Machine-learning estimates, not calculations

When PdAs2(110) on top of α-W(110) is calculated with ML-predicted r2SCAN+rVV10, the work of separation is 3.4 J/m².

We ran ML-predicted r2SCAN+rVV10 on ScTe(10-10) on top of Ni2B(101) and found that its work of separation is 1.6 J/m².